Machine-learning estimates, not calculations

crystal; theory; remark; ideal work of separation (W_sep) [J/m^2]
Ba2TiSi2O8(100)/BaCO3(100); estimated r2SCAN+rVV10; -; 1.08
TiAl3(001)/CaZrO3(100); estimated r2SCAN+rVV10; this method failed a lab check: work of separation; 1.75
Rh(110)/TiSi(110); estimated r2SCAN+rVV10; -; 5.08
ThIr5(11-21)/Ni3Sn4(20-1); estimated r2SCAN+rVV10; -; 3.45
Fm-3m VN(100) on Imma BaPbO3(121); estimated r2SCAN+rVV10; this method failed a lab check: work of separation; 3.07
Cu2O(110)/Rb2PbCl6(110); estimated r2SCAN+rVV10; -; 1.13
Cmcm ZrGe2(010) on Cmcm La3TaO7(001); estimated r2SCAN+rVV10; this method failed a lab check: work of separation; 2.02
MgF2(110)/LaVO4(001); estimated r2SCAN+rVV10; -; 0.56